double-layer ThTeSe | ML-r2SCAN+rVV10 (remark: this method failed a lab check) | work of separation 0.295 J m⁻²
Rb2Gd2(SeO3)3F2 in Cm, F migration by the interstitial mechanism, charge: -1, path: the easiest | ML-HSE06 on a learned potential's paths | migration barrier 0.33 eV